# Values estimated by a neural network

rock salt-structured HfC (110) with a Pd (001) overlayer by ML-r2SCAN+rVV10 (remark: this method failed a lab check) -> work of separation W_sep 4.62 J/m^2
amorphous GeO₂–Ga₂O₃–ZnO (88.9 mol% GeO₂, 5.8 mol% Ga₂O₃, 5.3 mol% ZnO) by ML-r2SCAN+rVV10 (remark: a learned potential made the glass) -> elastic modulus 47.1 GPa
Cd₃TeSe₂(001) surface (#119) by ML-r2SCAN+rVV10 -> specific surface energy 0.50 J/m^2
AlB2-type ThNi₂ (101̄1) covered by calcium ferrite-type SrIn₂O₄ (100) by ML-r2SCAN+rVV10 (remark: this method failed a lab check) -> work of separation W_sep 3.14 J/m^2
strontium orthosilicate (Sr₂SiO₄) (#70), (111) facet, from the bulk band edges by ML-HSE06 -> ionization potential (IP) 4.35 eV
Sc₂MgZr₃ intermetallic (#63), pair of Mg_Sc and Sc_Mg antisite defects, charge: 0 by ML-r2SCAN -> formation energy of a close antisite pair 0.27 eV
Ge₄Au₂Sn (#12) by ML-r2SCAN -> plasma frequency 4.53 eV
Ti2Al4C5 (R-3m), (01-15) surface by ML-r2SCAN -> specific surface energy 1.59 J/m^2
Ti₄Mn₂Al₂SO₁₆ (#164) by ML-r2SCAN -> E_f -2.74 eV/atom
amorphous Al66B34 oxynitride with 20% N by ML-r2SCAN+rVV10 (remark: a learned potential made the glass) -> ΔE_form -2.58 eV/atom
wurtzite-structured AlN (112̄0) with an Ag (001) overlayer by ML-r2SCAN+rVV10 with HSE06 band edges -> barrier height ΦBn 2.97 eV
GeTeS (P21/m), (10-1) surface by ML-r2SCAN+rVV10 -> WF 4.96 eV